Rough figures, taken from calculations and perturbed at random.

The approximate r2SCAN+rVV10 with HSE06 band edges functional places the conduction-band offset (CdZnTe<sub>2</sub> minus Ba<sub>2</sub>SnO<sub>4</sub>) for a CdZnTe<sub>2</sub> (001) (P-4m2) [zincblende (100)]/Ba<sub>2</sub>SnO<sub>4</sub> (001) (I4/mmm) stack at -0.99 eV.
The short answer is that the approximate r2SCAN+rVV10 work of interfacial separation for the Ru<sub>2</sub>B<sub>3</sub> (10-12) (P6<sub>3</sub>/mmc)/Ag<sub>3</sub>Sn (001) (Pmmn) interface is 2.67 J m-2.
In the case of migration of the Mg<sub>Au</sub>–Vac<sub>Au</sub> pair in fcc Au (Fm-3m), the activation energy for diffusion from approximate r²SCAN is 1.04 eV.
Property: binding energy of the complex (Fermi level in the middle of the gap, positive means attraction); system: Mg on Si's site next to interstitial O in beta-Si3N4 (P63/m) (remark: Mg_Si–O_i can rearrange into a lower defect; the host may rearrange around O_i(-2)); approximate HSE06 value: about -0.25 eV.
For the Ca<sub>Al</sub>-Ca<sub>Al</sub> associate in α-Al<sub>2</sub>O<sub>3</sub> (R-3c), we find the approximate r²SCAN minimum energy found with respect to the nearest pair for charge -2 and defect–defect distance 3.85 Å to be -0.12 eV.
Entry for the H<sub>i</sub>-Sn<sub>Zn</sub> associate in B4 ZnO (remark: Sn_Zn–H_i(+3) is lower with its parts further apart): approximate HSE06 binding energy of the complex (Fermi level in the middle of the gap, positive means attraction) = -1.0 eV.
In this work, the metastable transition level ε(1-/0) measured down from the CBM for the Si<sub>B</sub>-O<sub>N</sub> associate in h-BN at the approximate HSE06 level is 0.11 eV.
